Estimated by a model fitted to DFT

formula & method & remark & work of separation [J m⁻²] \\
\hline
orthorhombic Nb$_{5}$B$_{6}$(010) with a rhombohedral Ti$_{8}$C$_{5}$(01$\bar{1}$5) overlayer & ML-r²SCAN+rVV10 & - & 4.58 \\
wolframite NiWO$_{4}$(120) with an antifluorite K$_{2}$Te(111) overlayer & ML-r²SCAN+rVV10 & - & 0.81 \\
trigonal Tm$_{2}$O$_{2}$S(01$\bar{1}$1) with an A15 Nb$_{3}$Au(100) overlayer & ML-r²SCAN+rVV10 & this method failed a lab check: work of separation & 2.1 \\
P-4m2 CdZnTe2(001) [zincblende (100)] on Pm-3m BaSnO3(100) & ML-r²SCAN+rVV10 & - & 1 \\